Estimates, from a fitted model

# ML-estimated static dielectric constant; ML-estimated volume per atom V₀ [Å³/atom]; ML-estimated formation enthalpy [eV/atom]
EuBi4Ga3O12 29 14.25 -1.95
BaTiGe3O9 12 14.12 -2.46
B2Cu2O5 (#2) 6.4 10.22 -1.84
EuTb4AsO10 15 13.80 -3.42
Ru0.2Os0.8O2 16 10.64 -1.06
Br2Cr2CuO10Sr4 10 16.84 -2.38
Co2Y5O12 14 12.83 -3.02
Ce0.34Sm0.66O1.9 21 13.90 -3.72
BaSb0.02Ru0.98O3 47 13.67 -2.06
K3HO2 (#19) 9 18.04 -1.46
GdCa4B3S10 11 21.4 -1.61
Sr2GdTaO6 28 14.32 -3.45
NbTiYO6 25 11.96 -3.37
Ho2NiPd3S7 16 18.39 -1.15
VCuAlO5 (#14) 9 11.81 -2.34
AgTa0.82Nb0.18O3 320 12.22 -2.20
Ca2TbTaO6 25 13.19 -3.50
IrMgF6 4.8 12.69 -2.44
Zr2DyKH2SO9 14 12.98 -2.71
PdDyRbO3 (#12) 11 15.59 -2.26
Bi3NdCd4S10 (#8) 43 23.8 -0.75
BaCa2O6Se 13 13.95 -2.53
Al0.92In0.08N 10 10.82 -1.50
InAgMo2O8 14 13.01 -1.74
barium aluminum niobate (Ba2AlNbO6) 22 12.74 -3.32
GdSiTaO6 21 12.36 -3.39
Nd0.99La0.01ScO3 24 12.92 -3.89
Ba2Mg0.9Zn0.1WO6 19 13.33 -3.00
Ba1.94Sr0.06YbNbCe0.018O6.036 35 14.75 -3.46
Cr2Cu0.82Ni0.18O4 12 10.09 -1.98
P4/nbm Li2CaV4O12 9 13.25 -2.55
Cm Sr4LuB3O10 10 13.42 -3.24